crystal & space group & system & functional & remark & ionization energy [eV] \\
\hline
K2Y2TeS6 & C2/m & (100) surface & ML-DFT (r2SCAN) & - & 4.49 \\
monoclinic CsAsP2Se6 & No. 4 & (10-1) face & ML-r2SCAN+rVV10 & - & 5.31 \\
mullite-type Ga4Bi2O9 & - & (010) face & ML-DFT (r2SCAN) & - & 6.04 \\
trigonal Nd2TeO2 & No. 164 & (01-11) face & ML-DFT (r2SCAN) & 4f levels left out & 4.31 \\